# Approximate values from a learned model for materials that may not exist (not simulated directly)

Calculations on the Na3PaSn2Se6(111) surface (space group C2/m) with ML-DFT (r2SCAN) yield a γ_surf of 0.30 J/m^2.

Calculations on Mg3MnIn8Rh4 (space group R-3m) with ML-hybrid DFT (HSE06) yield an estimated energy gap of 0.00 eV.

Calculations on AgGa2AsO2 (space group Cm) with ML-DFT (r2SCAN) yield an electronic part of the relative permittivity at the r²SCAN level of 6.99.

Calculations on Sc2Sb on diamond(111) with ML-r²SCAN with HSE06 band edges (remark: this method failed a lab check) yield a Schottky barrier to the conduction band of 4.01 eV.

Calculations on Cs2Ce2Mg3Te5Se3 (space group P2) with ML-hybrid DFT (HSE06) yield an estimated energy gap of 1.42 eV.

With ML-r²SCAN+rVV10, we obtain for Rb3Sr3Ga2P5 (space group P1) a hole effective mass mh* of 1.73 mₑ.

With ML-r²SCAN+U, we obtain for Si2NiSnB2O8 (space group P-1) an electron effective mass of 15.1 mₑ.

Calculations on the Al2Th4N3(01-12) surface (space group P-3m1) with ML-DFT (r2SCAN) yield a work function Φ of 2.79 eV.

With ML-hybrid DFT (HSE06), we obtain for amorphous Ge32Te16S52 (remark: a learned potential made the glass) an estimated energy gap excluding band tails of 2.19 eV.

With ML-hybrid DFT (HSE06), we obtain for substitutional H on the O site (HO) in Ba2HfO4 (space group I4/mmm) (remark: further charges may be stable) a trap level Et − Ev (+1/0) of 4.37 eV.

Calculations on Cr2Te2BrCl (space group Pmm2) with ML-r²SCAN+rVV10 yield a modulus of elasticity in shear of 17.4 GPa.

With ML-DFT (r2SCAN), we obtain for Hf7Ga3CN9 (space group C2/m) an enthalpy of formation of -1.41 eV per atom.

Calculations on P63/mmc Ti2InN(0001) on P42/mnm MgF2(100) with ML-r²SCAN+rVV10 (remark: this method failed a lab check) yield an interfacial work of separation of 1.10 J/m^2.

Calculations on Sc2TiTe4 (space group C2/m) with ML-r²SCAN+rVV10 yield a modulus of elasticity in shear of 31.2 GPa.

Calculations on P-3m1 Ag2F(10-10) on Pnma GdScO3(001) with ML-r²SCAN+rVV10 with HSE06 band edges (remark: this method failed a lab check; 4f levels left out) yield a Schottky barrier to the conduction band of 4.51 eV.

Calculations on an O interstitial (O_i) in Te2SO7 (space group Pmn2_1) with ML-hybrid DFT (HSE06) (remark: further charges may be stable) yield a trap level Et − Ev (+1/0) of 1.10 eV.